Compound & Functional & Remark & Predicted band gap excluding tail states [eV] \\
\hline
amorphous silicon-arsenic (34 at.% Si and 66 at.% As) & ML-HSE06 & a learned potential made the glass & 1.95 \\